Learned estimates of DFT results for known or invented materials.

We ran ML-r2SCAN+rVV10 on the (001) surface of Tl5BaTiVS8 in P21212 and found that its ionization potential is 5.64 eV.
When melt-quenched amorphous Te0.38Se0.29Si0.19Ge0.14 is calculated with an ML model of a learned potential, the density is 4.18 g/cm³.